Estimates, from a fitted model

Columns: ML-estimated out-of-plane lattice constant [Å]; ML-estimated Debye temperature θ_D [K]; ML-estimated melting point [K]; ML-estimated bulk modulus B [gigapascals]; ML-estimated shear modulus [GPa]
trigonal K3V2BiO8 (space group P-3m1) | 8.22 280 1200 40 20
tetragonal Ta0.917Dy0.083Al3 (space group I4/mmm) | 11.14 510 1900 130 100
hexagonal YH3CN3 (space group P6_3/m) | 5.59 420 990 58 25
K0.94Na0.06P2Ru2 (space group I4/mmm) | 14.25 280 1500 50 33
Ca3GaFeO6 (space group R-3c) | 12.37 520 1800 140 66
rhombohedral VO6OsSr2 (space group R-3) | 10.23 410 2000 180 63
hexagonal Nb2P0.07As0.93C (space group P6_3/mmc) | 11.88 530 2500 220 130
V5SiSn3 (space group P63/mcm) | 6.31 380 1600 130 75